Learned estimates of DFT results for known or invented materials

Within ML-DFT-r2SCAN, a neutral Si vacancy in ZrAg3Si [P4/m] (Si-rich) is found to have an energy of formation of 1.75 eV.
Within ML-DFT-r2SCAN, a neutral N monovacancy in ScHf2N3 [Immm, no. 71] (N-rich limit) is found to have an energy of formation of 4.03 eV.
Within ML-DFT-r2SCAN, a neutral Rh monovacancy in Ti6Rh4Au3 [R-3, no. 148] (Rh-rich limit) is found to have an energy of formation of 2.21 eV.
Within ML-DFT-r2SCAN, a neutral Rh monovacancy in Sc5Rh6Zn [Immm, no. 71] (Rh-rich limit) is found to have an energy of formation of 2.04 eV.
Within ML-r²SCAN+U, a neutral O monovacancy in CaVO3 [Pnma, no. 62] (O-rich limit) is found to have an energy of formation of 3.98 eV.
Within ML-DFT-r2SCAN, a neutral Ru monovacancy in La3YRu6Os2 [R-3m, no. 166] (Ru-rich limit) is found to have an energy of formation of 1.20 eV.
Within ML-DFT-r2SCAN, a neutral Ni monovacancy in PdNi [Cmcm, no. 63] (Ni-rich limit) is found to have an energy of formation of 1.05 eV.
Within ML-DFT-r2SCAN, a neutral Au vacancy in AuSiP [R3m] (Au-rich) is found to have an energy of formation of 1.58 eV.
A neutral C monovacancy in MoAl4C3 [R3m, no. 160] (C-rich limit) was studied in ML-DFT-r2SCAN, where its energy of formation equals 0.33 eV.
A neutral Zn monovacancy in WPdZn6 [P4/mmm, no. 123] (Zn-rich limit) was studied in ML-DFT-r2SCAN, where its energy of formation equals 1.06 eV.
Within ML-DFT-r2SCAN, a neutral Pd vacancy in Nb3Co2Ir6PdW4 [R-3m] (Pd-rich) is found to have an energy of formation of 2.19 eV.
Within ML-r²SCAN+rVV10, a neutral S vacancy in InSb2P3S12 [I-4] (S-rich) is found to have an energy of formation of 0.92 eV.
A neutral Na monovacancy in Na2Si3P3 [Pbam, no. 55] (Na-rich limit) was studied in ML-DFT-r2SCAN, where its energy of formation equals 2.17 eV.
Within ML-DFT-r2SCAN, a neutral O monovacancy in Sc6TeO12 [R-3, no. 148] (O-rich limit) is found to have an energy of formation of 3.37 eV.
A neutral N vacancy in In3AlN4 [P-4m2] (N-rich) was studied in ML-DFT-r2SCAN, where its energy of formation equals 0.72 eV.
Within ML-r²SCAN+U, a neutral O vacancy in BaTaV3P4H2O20 [P-1] (O-rich) is found to have an energy of formation of 4.10 eV.
A neutral N monovacancy in ZnHfN [P3, no. 143] (N-rich limit) was studied in ML-DFT-r2SCAN, where its energy of formation equals 3.68 eV.
A neutral O monovacancy in HfGeO4 [I41/amd, no. 141] (O-rich limit) was studied in ML-DFT-r2SCAN, where its energy of formation equals 4.05 eV.
A neutral Si monovacancy in Mg2SiO4 [P4122, no. 91] (Si-rich limit) was studied in ML-DFT-r2SCAN, where its energy of formation equals 14.21 eV.
A neutral O monovacancy in Ba4IrO7 [C2, no. 5] (O-rich limit) was studied in ML-DFT-r2SCAN, where its energy of formation equals 2.50 eV.
A neutral Te monovacancy in HgZn3Te4 [C2/m, no. 12] (Te-rich limit) was studied in ML-r²SCAN+rVV10, where its energy of formation equals 1.81 eV.
A neutral O monovacancy in YAgGe2O6 [C2/c, no. 15] (O-rich limit) was studied in ML-DFT-HSE06, where its energy of formation equals 3.12 eV.
Within ML-DFT-r2SCAN, a neutral Ti monovacancy in NaCoTiO4 [P-1, no. 2] (Ti-rich limit) is found to have an energy of formation of 12.78 eV.
A neutral O monovacancy in BaLaMgAsO6 [P4/mnc, no. 128] (O-rich limit) was studied in ML-DFT-r2SCAN, where its energy of formation equals 4.42 eV.
A neutral Ca monovacancy in CaPtGe [P-6m2, no. 187] (Ca-rich limit) was studied in ML-DFT-r2SCAN, where its energy of formation equals 3.61 eV.
Within ML-r²SCAN+rVV10, a neutral Ag monovacancy in LiAg2SbSe4 [I-4, no. 82] (Ag-rich limit) is found to have an energy of formation of 0.78 eV.
Within ML-DFT-r2SCAN, a neutral O monovacancy in Ho7V8O24 [P2, no. 3] (O-rich limit) is found to have an energy of formation of 5.40 eV.
A neutral Ti vacancy in Ti2V2C3 [C2/m] (Ti-rich) was studied in ML-DFT-r2SCAN, where its energy of formation equals 6.15 eV.
Within ML-DFT-r2SCAN, a neutral La monovacancy in La5PdIn2 [Pbam, no. 55] (La-rich limit) is found to have an energy of formation of 1.57 eV.
A neutral N vacancy in Hf4N3S [P63/mmc] (N-rich) was studied in ML-DFT-r2SCAN, where its energy of formation equals 3.23 eV.
A neutral O monovacancy in Sn3GeO8 [P-421m, no. 113] (O-rich limit) was studied in ML-DFT-r2SCAN, where its energy of formation equals 4.18 eV.
A neutral Ti vacancy in Ti4Zr3N [Pm-3m] (Ti-rich) was studied in ML-DFT-r2SCAN, where its energy of formation equals 1.87 eV.